These notes report only estimates from a machine-learned model of what the named methods would give, not calculations or measurements. Some random noise has been added.

For an interface between Zn and SiGe(110) containing Cu at an interstitial site (remark: an idealized interface), we find the ML-predicted r2SCAN solute segregation energy (energy with the dopant at its preferred interface site less that with it in the semiconductor) to be -2.1 eV.
In this work, the dopant segregation energy (positive if the dopant prefers the semiconductor interior to every interface site) for Bi occupying one Si site placed at the Pt2Si (ThH2 type)-on-SiGe(001) interface (remark: an idealized interface) at the ML-predicted r2SCAN level is 0.3 eV.
In this work, the dopant segregation energy for substitutional Sb on the Si site sitting between the ErBi film and the Si(110) surface (remark: an idealized interface) at the ML-predicted r2SCAN level is -1.21 eV.
Applied to C on a host lattice site at the junction of YAu (relaxed from COD 1510318) and Si(110) (remark: an idealized interface), ML-predicted r2SCAN gives the dopant segregation energy (best interface site relative to the semiconductor interior, negative if the interface is preferred) as -1.5 eV.
The ML-predicted r2SCAN bulk-to-interface transfer energy (dopant energy at the best interface site minus that in the semiconductor) for an extra Co atom between lattice sites at the boundary between SiGe(110) and a film of Lu (remark: an idealized interface) is -2.09 eV.
Method: ML-predicted r2SCAN; property: interfacial segregation energy (energy at the preferred interface site, taking the semiconductor interior as zero); structure: one W atom in an interstitial position sitting between the MoN film and the Si(001) surface (remark: an idealized interface); value: -1.75 eV.
The dopant segregation energy (best interface site relative to the semiconductor interior, negative if the interface is preferred) for TiSb (relaxed from COD 1531830) on Si(001) with the W interstitial at the interface (remark: an idealized interface), according to ML-predicted r2SCAN, is -2.9 eV.
The ML-predicted r2SCAN functional places the segregation energy per dopant atom for a single C interstitial placed at the Cd (hcp)-on-Si(111) interface (remark: an idealized interface) at -0.6 eV.
The interfacial segregation energy obtained with ML-predicted r2SCAN for the Sc_i defect at an interface site in the TaRu (relaxed from COD 1523017)/Si(111) stack (remark: an idealized interface) is -3.1 eV.
The ML-predicted r2SCAN functional places the interfacial dopant segregation energy for interstitial vanadium at the Si(001) face beneath a layer of HfGe (remark: an idealized interface) at -1.54 eV.
With exchange and correlation described by ML-predicted r2SCAN, the energy of segregation (dopant at the optimal interface site minus dopant in the semiconductor) for the Sb_Si substitutional defect at the junction of amorphous Al0.6Si0.4O1.7 and Si(001) (remark: an idealized interface; a learned potential made the glass) is -0.2 eV.
